Predictions of a model fitted to DFT for real and hypothetical materials.

| Compound | Space group | Method | ε2^inter(1.25 eV) |
|---|---|---|---|
| Zr3TeO | Cmcm | ML-DFT (r2SCAN) | 27.2 |
| La2Pt4Si3Sb | P-4m2 | ML-DFT (r2SCAN) | 18.6 |
| Y5GaS4 | I4/m | ML-DFT (r2SCAN) | 10.5 |
| Ca2Ni4Ge3Sb | P-4m2 | ML-DFT (r2SCAN) | 23.2 |